Estimates for ideal, clean interfaces

At the surrogate r²SCAN+rVV10 level, Im-3m Li(100) on Pm-3m LaSn3(100) shows an ideal work of separation of 1.9 J/m^2.

According to surrogate r²SCAN+rVV10, I41/amd MoB(001) on R-3m Sr2NI(10-14) (remark: this method failed a lab check: work of separation) has an ideal work of separation of 1.2 J/m^2.

At the surrogate r²SCAN+rVV10 level, P63/mmc AuSn(10-10) on Fm-3m Cu(111) shows an ideal work of separation of 2 J/m^2.

At the surrogate r²SCAN+rVV10 level, BST50(110) [perovskite (100)] covered by iron diphosphide (101) shows an ideal work of separation of 1.8 J/m^2.

According to surrogate r²SCAN+rVV10, copper tungsten sulfide (001) covered by TiGa₃(001) (remark: this method failed a lab check: work of separation) has an ideal work of separation of 1.4 J/m^2.

According to surrogate r²SCAN+rVV10, disilicon dinitride oxide (110) covered by tantalum nitride (101̄0) [P6̄2m] (remark: this method failed a lab check: work of separation) has an ideal work of separation of 3 J/m^2.

According to surrogate r²SCAN+rVV10, strontium nitride bromide (101̄4) covered by tin sesquisulfide (101) has an ideal work of separation of 0.5 J/m^2.

At the surrogate r²SCAN+rVV10 level, Fm-3m Ir(110) on R-3m KNdS2(10-11) (remark: this method failed a lab check: work of separation) shows an ideal work of separation of 1.6 J/m^2.

According to surrogate r²SCAN+rVV10, BaAg₂(011) covered by SrMg(111) has an ideal work of separation of 1.1 J/m^2.

According to surrogate r²SCAN+rVV10, scandium monoselenide (100) covered by lanthanum monosulfide (100) has an ideal work of separation of 0.7 J/m^2.

According to surrogate r²SCAN+rVV10, I-42m Cu2WS4(001) on P-43m Cu3TaS4(110) has an ideal work of separation of 0.5 J/m^2.

According to surrogate r²SCAN+rVV10, Mn₂Au(110) covered by niobium diarsenide (001) has an ideal work of separation of 2.7 J/m^2.

According to surrogate r²SCAN+rVV10, tin monoxide (001) covered by titanium trialuminide (001) (remark: this method failed a lab check: work of separation) has an ideal work of separation of 1.5 J/m^2.

According to surrogate r²SCAN+rVV10, C2/m TaTe2(20-1) on P63/mmc MnSb(10-10) has an ideal work of separation of 0.5 J/m^2.

At the surrogate r²SCAN+rVV10 level, P63/mmc AlTi4N3(0001) on R-3m KErS2(0001) (remark: this method failed a lab check: work of separation) shows an ideal work of separation of 0.4 J/m^2.

According to surrogate r²SCAN+rVV10, CZTS(100) covered by Nb₃Au(110) (remark: this method failed a lab check: work of separation) has an ideal work of separation of 2.9 J/m^2.

At the surrogate r²SCAN+rVV10 level, P63/mmc Ru(10-10) on P-6m2 ZrTe(10-10) shows an ideal work of separation of 2.3 J/m^2.

At the surrogate r²SCAN+rVV10 level, Ni₃Sn₄(100) covered by lead(100) shows an ideal work of separation of 1.9 J/m^2.

According to surrogate r²SCAN+rVV10, indium(101) on a cuprous oxide (111) substrate (remark: this method failed a lab check: a work of adhesion's change between two substrates) has an ideal work of separation of 1.3 J/m^2.

At the surrogate r²SCAN+rVV10 level, palladium diarsenide (100) covered by FeAl₃Si₂(001) shows an ideal work of separation of 2.4 J/m^2.

At the surrogate r²SCAN+rVV10 level, HfRu(110) covered by AuSn(0001) shows an ideal work of separation of 3 J/m^2.

According to surrogate r²SCAN+rVV10, orthorhombic barium titanate (100) covered by praseodymium oxysulfide (011̄1) has an ideal work of separation of 1.7 J/m^2.

According to surrogate r²SCAN+rVV10, CuAu(110) covered by MnIr(112) has an ideal work of separation of 3.3 J/m^2.

According to surrogate r²SCAN+rVV10, NdPt₂(110) covered by titanium trialuminide (112) has an ideal work of separation of 3.4 J/m^2.